Rough figures, taken from calculations and perturbed at random.

Approximate DFT-HSE06 pair binding energy (neutral pair from neutral constituents, energy released on pairing) for a vacancy–silicon defect pair ($\mathrm{v_{As}}$–$\mathrm{Si_{As}}$) in cubic BAs (F$\bar{4}$3m) (remark: Si_As–v_As(0) can rearrange into a lower defect; v_As(0) can rearrange into a lower defect): 1.76 eV.
The value we adopt for the approximate r2SCAN (Ansatz, relaxing) average segregation energy per defect of Mo Σ13(320) GB + S_i (site 1) + C_i (site 2) is -2.76 eV.
In approximate r2SCAN+rVV10 with HSE06 band edges, the conduction band discontinuity ΔE$_c$ (positive if higher in Sb$_2$Te$_2$Se) associated with R-3m Sb2Te2Se(0001) on P42/nmc HfO2(101) is about -2.85 eV.
Approximate DFT-HSE06 energy of partitioning from GaN into In$_{0.25}$Ga$_{0.75}$N for Se substituting for N at the In$_{0.25}$Ga$_{0.75}$N/GaN(0001) heterointerface (areal density 2.85 × 10¹⁴ cm⁻²): -0.51 eV.
For the pair binding energy (Fermi level at the conduction band minimum, energy released on pairing) for a tantalum–fluorine defect pair ($\mathrm{Ta_{Mo}}$–$\mathrm{F_{S}}$) in molybdenite (MoS$_2$) (P6$_3$/mmc), the approximate DFT-HSE06 value is about -0.07 eV.
Checked the approximate DFT-HSE06 energy barrier for migration along [0 0 1] for $\mathrm{Zr_{i}}$ migration in β-Si$_3$N$_4$ (+2 charge state, unpaired electrons: 2) and got about 0.76 eV.
The value we adopt for the approximate DFT-r2SCAN interface segregation energy with respect to a bulk-like site in In$_{0.5}$Al$_{0.5}$As of Mn substituting for Al or In at the In$_{0.5}$Al$_{0.5}$As/InP(001) interface (areal density 1.43 × 10¹⁴ cm⁻²) is 0.00 eV.
